# Neural-network predictions for possibly hypothetical materials

Compound	Space group	Method	Optical absorption coefficient for vertical transitions at a wavelength of 589 nm [per μm]
Ag2TlHoCl6	P21212	ML-r2SCAN+rVV10 shifted to the HSE06 gap	0